ML estimates for known or invented materials (not first-principles results)

[ML-r2SCAN meta-GGA] Ir₂Rh₇Te₃Y₇ (space group No. 44): reflectivity at 450 nm = 45.9 %
[ML-r2SCAN meta-GGA] Ni5Ru3 (space group P4/mmm): spin polarisation at the Fermi level = -17 %
[ML-r2SCAN meta-GGA] KNaO₄Te (space group No. 164): energy offset of the second conduction band from the first = 2.01 eV
[ML-r²SCAN+rVV10 and r²SCAN] COSr₃ (space group No. 62): electron Fröhlich parameter α_e = 1.33